Surrogate-model predictions

According to ML-predicted HSE, the potassium-sodium pair (K_Zr–Na_Zr) in monoclinic ZrO2 in P21/c has a binding energy of the complex (K_Zr^-3 + Na_Zr^-3 → (K_Zr-Na_Zr)^-6, positive if bound) of -1.19 eV.
At the ML-estimated HSE level, the beryllium-copper pair (Be_Hf–Cu_i) in monoclinic HfO2 (remark: shallow levels aren't counted) shows a donor level (+1/0) above Ev of 1.28 eV.